Compound	Space group	Theory	Remark	Result
amorphous P22.9Si7.7Zr1.6O51.5N16.3	-	ML-r²SCAN	a learned potential made the glass	static dielectric constant 5.6
Hf3Zn5Fe2Si4Ni8C	Amm2	ML-r²SCAN	-	modulus of elasticity in shear 80 GPa
BaCuO3	Pm-3m	ML-r²SCAN	-	estimated band gap 0.0 eV
La3GaNiSbO	Pm	ML-r2SCAN+rVV10	-	estimated band gap 0.0 eV
PdGaGe	F-43m	ML-r²SCAN	-	plasma energy ħω_p 7.4 eV
O16SrTa6	Amm2	ML-HSE06 with spin-orbit coupling where it matters, over all directions	-	CBM effective mass 0.8 m_0
Y3Au2 contact on β-Ga2O3(001)	-	ML-r²SCAN	-	interface energy per unit area -4.7 J m-2
zircon-type ScPO4(100) with a Hf(0001) overlayer	-	ML-r2SCAN+rVV10 with HSE06 band edges	-	barrier height ΦBn 1.7 eV